Rough figures, taken from calculations and perturbed at random

4H-SiC (space group P63mc), F on C's site next to a vacancy of Si by approximate HSE06 (remark: v_Si can rearrange into a lower defect) → binding energy E$_b$ (F$_{\mathrm{C}}$ (q = +1) + V$_{\mathrm{Si}}$ (q = 0) ⇌ (F$_{\mathrm{C}}$–V$_{\mathrm{Si}}$) (q = +1), positive = bound) 4.12 eV
α-Al$_2$O$_3$ (space group R-3c), yttrium substituting for aluminum next to titanium substituting for aluminum by approximate HSE06 → binding energy E$_b$ (neutral defects, positive = bound) -0.2 eV
wurtzite GaN (space group P63mc), Ca on Ga's site next to interstitial H by approximate HSE06 → binding energy E$_b$ (Fermi level at the conduction band minimum, positive = bound) 0.77 eV